| crystal | space group | functional | G-modulus [GPa] |
|---|---|---|---|
| SrPtIn | No. 62 | ML-r2SCAN+rVV10 | 27.6 |
| Ti3In4Sb4PdO24 | P1 | ML-r2SCAN | 87 |
| Ba2ZnCr2O8 | P1 | ML-r2SCAN+U | 28.6 |
| Fe<sub>3</sub>SbS<sub>6</sub> | No. 147 | ML-r2SCAN+U+rVV10 | 17.9 |
| Ti5Mg4B8 | Immm | ML-r2SCAN | 96 |
| CaLaMg<sub>3</sub>Ga<sub>3</sub>Ag<sub>2</sub> | No. 107 | ML-r2SCAN | 30.9 |
| CaPdTeO6 | P-31c | ML-r2SCAN | 57 |
| Ca<sub>2</sub>La<sub>2</sub>N<sub>3</sub>I | No. 1 | ML-r2SCAN+rVV10 | 34.6 |
| YNiSn<sub>4</sub> | No. 65 | ML-r2SCAN | 34.9 |
| Lu<sub>2</sub>Co<sub>15</sub>Fe<sub>2</sub> | No. 194 | ML-r2SCAN | 66 |
| SrMnBi<sub>2</sub> | No. 139 | ML-r2SCAN+rVV10 | 25.4 |
| Ti2AlAg3Pt18 | P4/mmm | ML-PBEsol | 87 |